ML estimates for possibly hypothetical materials

crystal, space group, functional, result
amorphous Ge53Si17Te20S10, -, an ML model of a learned potential, mass density ρm 4.47 g/cm^3
orthorhombic AlBiSe, Pnma, ML-r2SCAN+rVV10, bulk modulus K 27.7 GPa